Estimates from a network trained on simulations for known or invented materials

With ML-r2SCAN with HSE06 band edges, we obtain for substitutional sulfur on the oxygen site in BiTeO₄ in C2, no. 5 (optimal growth conditions for forming the defect) (remark: further charges may be stable) an energy of defect formation with the Fermi level at the gap centre of 4.71 eV.

Calculations on a magnesium-on-zinc antisite in ordered Mg₀.₂Zn₀.₈S in P1̄, no. 2 (optimal growth conditions for forming the defect) with ML-r2SCAN with HSE06 band edges (remark: further charges may be stable) yield an energy of defect formation with the Fermi level at the gap centre of 0.02 eV.

Calculations on interstitial H in CuZn3W4O16 in P-1 with an ML model of the study of a defect (r2SCAN, against HSE06's band edges, with one trapped carrier's self-interaction removed) (remark: further charges may be stable) yield an E_form (mid-gap Fermi level, growth conditions favoring the defect) of -0.11 eV.

Calculations on a vacant sulfur site in KAcS₂ in R3̄m, no. 166 (optimal growth conditions for forming the defect) with ML-r2SCAN with HSE06 band edges (remark: further charges may be stable) yield an energy of defect formation with the Fermi level at the gap centre of -0.34 eV.

Calculations on substitutional phosphorus on the sulfur site in Ga₂PdS₄ in P6̄m2, no. 187 (optimal growth conditions for forming the defect) with ML-r2SCAN+rVV10 with HSE06 band edges (remark: further charges may be stable) yield an energy of defect formation with the Fermi level at the gap centre of 1.25 eV.

Calculations on the zinc interstitial in ordered Hf₀.₇₅Ti₀.₂₅O₂ in P1̄, no. 2 with an ML model of the study of a defect (r2SCAN, against HSE06's band edges) (remark: further charges may be stable) yield an E_form (mid-gap Fermi level, growth conditions favoring the defect) of 0.80 eV.

With ML-r2SCAN with HSE06 band edges, we obtain for substitutional lanthanum on the strontium site in Sr₂CaBN₃ in P4/mmm, no. 123 (optimal growth conditions for forming the defect) (remark: further charges may be stable) an energy of defect formation with the Fermi level at the gap centre of -0.26 eV.

Calculations on the hydrogen interstitial in SIn₂Si in I4̄2d, no. 122 with an ML model of the study of a defect (r2SCAN, against HSE06's band edges) (remark: further charges may be stable) yield an E_form (mid-gap Fermi level, growth conditions favoring the defect) of 1.01 eV.

With ML-r2SCAN with HSE06 band edges, we obtain for Sn on Ga's site in Sc3Ga5O12 in Ia-3d (in the growth that favours it most) (remark: further charges may be stable) an energy of defect formation with the Fermi level at the gap centre of 0.05 eV.

Calculations on substitutional phosphorus on the silicon site in monocalcium silicate (CaSiO₃) in P1̄, no. 2 (optimal growth conditions for forming the defect) with ML-r2SCAN with HSE06 band edges (remark: further charges may be stable) yield an energy of defect formation with the Fermi level at the gap centre of 0.20 eV.

Calculations on substitutional lithium on the calcium site in barytocalcite Ba₀.₅Ca₀.₅CO₃ (optimal growth conditions for forming the defect) with ML-r2SCAN with HSE06 band edges (remark: further charges may be stable) yield an energy of defect formation with the Fermi level at the gap centre of -0.76 eV.

With ML-r2SCAN with HSE06 band edges, we obtain for substitutional magnesium on the yttrium site in YAP (yttrium monoaluminate) (optimal growth conditions for forming the defect) (remark: further charges may be stable) an energy of defect formation with the Fermi level at the gap centre of -0.33 eV.

With ML-r2SCAN with HSE06 band edges, we obtain for substitutional fluorine on the selenium site in AgBe₂GaSe₄ in I4̄2m, no. 121 (optimal growth conditions for forming the defect) (remark: further charges may be stable) an energy of defect formation with the Fermi level at the gap centre of 2.18 eV.

With an ML model of the study of a defect (r2SCAN+rVV10, against HSE06's band edges, with one trapped carrier's self-interaction removed), we obtain for substitutional sulfur on the iodine site in LiZnI₃ in P1, no. 1 (remark: further charges may be stable) an E_form (mid-gap Fermi level, growth conditions favoring the defect) of 0.58 eV.

Calculations on substitutional chlorine on the oxygen site in Ba₂Ga₆O₁₁ in Pnnm, no. 58 (optimal growth conditions for forming the defect) with ML-r2SCAN with HSE06 band edges (remark: further charges may be stable) yield an energy of defect formation with the Fermi level at the gap centre of 0.94 eV.

Calculations on substitutional arsenic on the germanium site in ordered GeTe₀.₅Se₀.₅ in R3m, no. 160 (optimal growth conditions for forming the defect) with ML-r2SCAN+rVV10 with HSE06 band edges (remark: further charges may be stable) yield an energy of defect formation with the Fermi level at the gap centre of 0.32 eV.

With ML-r2SCAN with HSE06 band edges, we obtain for substitutional chlorine on the oxygen site in barium zinc niobium oxide (Ba₃ZnNb₂O₉) in P3̄m1, no. 164 (optimal growth conditions for forming the defect) (remark: further charges may be stable) an energy of defect formation with the Fermi level at the gap centre of 1.33 eV.

Calculations on the hydrogen interstitial in BaGa₂ZrO₆ in P1̄, no. 2 with an ML model of the study of a defect (r2SCAN, against HSE06's band edges) (remark: further charges may be stable) yield an E_form (mid-gap Fermi level, growth conditions favoring the defect) of 0.31 eV.

With an ML model of the study of a defect (r2SCAN, against HSE06's band edges), we obtain for substitutional boron on the aluminum site in Ag₂ZnBe₃Al₂Te₈ in P4̄, no. 81 (remark: further charges may be stable) an E_form (mid-gap Fermi level, growth conditions favoring the defect) of 0.95 eV.

With ML-r2SCAN+rVV10 with HSE06 band edges, we obtain for substitutional phosphorus on the aluminum site in ordered AgGa₀.₅Al₀.₅Te₂ in I4̄, no. 82 (optimal growth conditions for forming the defect) (remark: further charges may be stable) an energy of defect formation with the Fermi level at the gap centre of 1.53 eV.

With ML-r2SCAN with HSE06 band edges, we obtain for substitutional iron on the silver site in AgSeF₅ in Cc, no. 9 (optimal growth conditions for forming the defect) (remark: further charges may be stable) an energy of defect formation with the Fermi level at the gap centre of 2.14 eV.

Calculations on Ti on Nb's site in Ba2InNbO6 in Fm-3m (in the growth that favours it most) with ML-r2SCAN with HSE06 band edges (remark: further charges may be stable) yield an energy of defect formation with the Fermi level at the gap centre of -0.86 eV.

With ML-r2SCAN+rVV10 with HSE06 band edges, we obtain for substitutional nitrogen on the sulfur site in InSbS in C2/m, no. 12 (optimal growth conditions for forming the defect) (remark: further charges may be stable) an energy of defect formation with the Fermi level at the gap centre of 2.50 eV.

With ML-r2SCAN with HSE06 band edges, we obtain for substitutional chlorine on the sulfur site in Sr₂ZnS₃ in Pnma, no. 62 (optimal growth conditions for forming the defect) (remark: further charges may be stable) an energy of defect formation with the Fermi level at the gap centre of 0.13 eV.